Surrogate-model predictions for possibly hypothetical materials (not calculations)

Calculations on the Pt (001)/SiO2 (100) (rutile structure) interface with ML-r2SCAN+rVV10 with HSE06 band edges yield an electron barrier height of 3.17 eV.
With ML-r2SCAN+rVV10 with HSE06 band edges, we obtain for the Hf (0001)/Bi2O3 (−101) (bismite type) interface an electron barrier height of 1.16 eV.